crystal, theory, remark, result
PbZr₀.₅Ti₀.₅O₃/LaScO₃ heterojunction (substrate: SrTiO₃(001)), an ML model of a dielectric-dependent hybrid + SOC, this method failed a lab check, CBM of LaScO₃ relative to PbZr₀.₅Ti₀.₅O₃ 2.17 eV
β-Al₀.₅In₀.₅GaO₃/β-Al₀.₂₅In₀.₅Ga₁.₂₅O₃ heterojunction (substrate: β-In₀.₅Ga₁.₅O₃(001)), an ML model of a dielectric-dependent hybrid + SOC, this method failed a lab check, CBM of β-Al₀.₂₅In₀.₅Ga₁.₂₅O₃ relative to β-Al₀.₅In₀.₅GaO₃ -0.14 eV
β-(Al₀.₇₅Ga₀.₂₅)₂O₃/β-(In₀.₁₂₅Ga₀.₈₇₅)₂O₃ heterojunction (substrate: β-Al₀.₅In₀.₂₅Ga₁.₂₅O₃(010)), an ML model of a dielectric-dependent hybrid + SOC, this method failed a lab check, CBM of β-In₀.₂₅Ga₁.₇₅O₃ relative to β-Al₁.₅Ga₀.₅O₃ -1.65 eV
BaHf₀.₅Ge₀.₅O₃/AgTa₀.₂₅Sb₀.₇₅O₃ heterojunction (substrate: SrTiO₃(001)), an ML model of a dielectric-dependent hybrid + SOC, this method failed a lab check, CBM of AgTa₀.₂₅Sb₀.₇₅O₃ relative to BaHf₀.₅Ge₀.₅O₃ -3.61 eV